Estimated by a model fitted to DFT

Calculations on the complex formed by a F substitutional on O and a Lu substitutional on Hf in hafnium oxide (Pca2₁) with ML-predicted DFT-HSE06 yield a binding energy (positive if they attract) (F_O(-1) + Lu_Hf(-1) → F_O–Lu_Hf(-2)) of 0.22 eV.